I222 Ag₂BaSnS₄(001)/I4/mmm Ba₂HfS₄(001) / ML-r²SCAN+rVV10 with HSE06 band edges / valence offset (film less substrate) 0.96 eV
Pnma SrV₂O₆(100)/Imma Zn₂SnO₄(001) [spinel (100)] / ML-r²SCAN+rVV10 with HSE06 band edges / valence offset (film less substrate) -2.69 eV
Fm3̄m CaS(100)/P6₃mc CdS(0001)A / ML-r²SCAN+rVV10 with HSE06 band edges / valence offset (film less substrate) -0.19 eV
F-43m GaAs(110) on Pmn21 Ag3PS4(110) / ML-r²SCAN+rVV10 with HSE06 band edges / valence offset (film less substrate) 0.96 eV
I4/mmm Sr2TiO4(001) on Fdd2 Au2O3(110) / ML-r²SCAN+rVV10 with HSE06 band edges / valence offset (film less substrate) -0.37 eV
P6₃/mmc MoS₂(0001)/Pnma YF₃(010) / ML-r²SCAN+rVV10 with HSE06 band edges / valence offset (film less substrate) 5.07 eV
Fm3̄m SnTe(100)/Fm3̄m Xe(100), fit 4 / ML-r²SCAN+rVV10 with HSE06 band edges / valence offset (film less substrate) 4.13 eV
F4̄3m GaSb(111)A/R3̄m KLaO₂(101̄4), fit 2 / ML-r²SCAN+rVV10 with HSE06 band edges / valence offset (film less substrate) 3.12 eV
R-3m RbLuS2(0001) on I41/a BaWO4(001) / ML-r²SCAN+rVV10 with HSE06 band edges / valence offset (film less substrate) 5.39 eV
Ima2 Sr2In2O5(100) on F-43m GaAs(110) / ML-r²SCAN+rVV10 with HSE06 band edges / valence offset (film less substrate) -0.90 eV
F4̄3m ZnTe(110)/P3̄m1 MgI₂(0001) / ML-r²SCAN+rVV10 with HSE06 band edges / valence offset (film less substrate) 1.33 eV
Fd3̄m C(100)/P6₃/m Ba₄Ta₂O₉(0001) / ML-r²SCAN+rVV10 with HSE06 band edges / valence offset (film less substrate) -1.23 eV
Fm3̄m Mg₂Sn(111)/Fm3̄m CaF₂(111) / ML-r²SCAN+rVV10 with HSE06 band edges / valence offset (film less substrate) 7.04 eV
Fm3̄m KI(110)/P4̄m2 InGaAs₂(100) [zincblende (110)], fit 2 / ML-r²SCAN+rVV10 with HSE06 band edges / valence offset (film less substrate) -2.06 eV
Fdd2 Sr3P4(010) on Pnma GeSe(100) / ML-r²SCAN+rVV10 with HSE06 band edges / valence offset (film less substrate) 0.00 eV
Cmcm TlI(010) on P63mc CdSe(10-10) / ML-r²SCAN+rVV10 with HSE06 band edges / valence offset (film less substrate) 0.12 eV
Pcca BiGaO₃(001)/I4̄2d AgInTe₂(110) / ML-r²SCAN+rVV10 with HSE06 band edges / valence offset (film less substrate) -2.05 eV
Fm3̄m RbCl(100)/I4/mmm Cs₂HgO₂(001) / ML-r²SCAN+rVV10 with HSE06 band edges / valence offset (film less substrate) -2.25 eV
P2₁/m V₂O₅(001)/Pcca BiGaO₃(100), fit 2 / ML-r²SCAN+rVV10 with HSE06 band edges / valence offset (film less substrate) -2.20 eV
Pnma NaMgF₃(010)/P4̄m2 InGaP₂(112) [zincblende (110)] / ML-r²SCAN+rVV10 with HSE06 band edges / valence offset (film less substrate) -5.15 eV
P3̄m1 CaMg₂As₂(0001)/Pnma GeSe(100) / ML-r²SCAN+rVV10 with HSE06 band edges / valence offset (film less substrate) 0.33 eV
P2₁/m HfSe₃(001)/Amm2 BaTiO₃(100) / ML-r²SCAN+rVV10 with HSE06 band edges / valence offset (film less substrate) 1.00 eV
R3̄m Ba₃V₂O₈(011̄2)/Pnma SrHfO₃(001) / ML-r²SCAN+rVV10 with HSE06 band edges / valence offset (film less substrate) -0.54 eV
C2/m Gd₃BiO₃(100)/Pnma YScO₃(100), fit 2 / ML-r²SCAN+rVV10 with HSE06 band edges (remark: 4f levels left out) / valence offset (film less substrate) 4.75 eV